Formula, Symmetry, Theory, Bulk modulus [GPa]
BaTaTeO6, P-31c, ML-r²SCAN, 76
Sc5Se6S2, P4332, ML-r2SCAN+rVV10, 53
Al2Cu3PtHf2, P3m1, ML-r²SCAN, 159
MnAsSe4, P2/m, ML-r2SCAN+rVV10, 32
Zn4CdNi3, I-42m, ML-r2SCAN+rVV10, 132
Cs2FeSiO4, Cmc21, ML-r2SCAN+U, 40
GaRh3Mn, C2/c, ML-r²SCAN, 200
KCdZn2B2O6F, P-31c, ML-r²SCAN, 79
V2Zn4Ca3, C2/m, ML-r²SCAN, 48
Al3B8, Pmma, ML-r²SCAN, 182
In3Ir2Y3, Pmm2, ML-r²SCAN, 87
Mn4Zr3P4, Immm, ML-r²SCAN, 130